Estimates, from a fitted model

# ML-estimated bandgap [eV]; ML-estimated bulk modulus [gigapascals]; ML-estimated thermal conductivity κ [W/m·K]
Nd2.7La0.3IrN7 (Cmcm) = 1.1, 150, 3.8
NH6SiBC2Br1.6Cl0.4 (R3c) = 5.0, 10, 1.6
Au3GaBr12 = 1.8, 11, 0.52
Y2Ni0.08Cu1.92O5 = 2.3, 120, 3.6
CuBr3O2 = 1.7, 16, 2.0
CoAg2O2 (Immm) = 0.9, 130, 13
Ag0.85Yb0.15F = 2.6, 76, 0.8
Cu0.04Si0.96 = 0.8, 90, 25
SnHgRb2Cl6 = 2.7, 18, 0.51
CuZnCS3Cl2 = 3.3, 25, 1.2
La5As2Se9Cl3 = 2.0, 47, 0.8
Co2Nd2Se2O3 = 1.4, 80, 2.4
RbGdZnTe3 = 2.0, 22, 0.9
Ca2CdAs1.8P0.2 = 1.4, 52, 1.4
GaN0.2As0.8 = 1.1, 90, 7.8
ZnSiSb2 = 1.2, 59, 13
Fe2SiSe3.94S0.06 = 0.79, 43, 1.7
OsDy3O7 = 1.4, 160, 2.2
Ga2GdYS6 = 2.6, 64, 1.2
NiSr2O2F2 = 3.8, 90, 4.0
Cu3SmNa2O6 = 1.2, 90, 3.7
Sc0.29Ga1.71O3 = 5.0, 180, 5.8
Ag0.675Lu0.186Sc0.434Ge0.365S2 = 2.1, 60, 0.75
Hf0.99Mn0.01S2 (P-3m1) = 2.0, 38, 7.4
As2GaK3 = 1.1, 20, 1.3
In2B2.5Al0.5N5 = 3.0, 180, 8
SrLuAgTe0.9Se2.1 = 1.8, 49, 0.9
Ba3F3BiS3 = 1.9, 47, 1.0
HoTlTe2 = 1.0, 33, 1.0
AgZr2NaCl11 = 3.3, 17, 0.68
Ag1.63Cu1.37PS4 = 2.4, 69, 0.50
Bi2ZnO4 = 2.5, 57, 1.6